Predictions of a model fitted to DFT (not calculations)

ML-r2SCAN predicts that Ca2NiY2 [Immm] has a real part of the relative permittivity at 633 nm of -5.
ML-r2SCAN gives NbVNi intermetallic [#38] a real part of the relative permittivity at 633 nm of -4.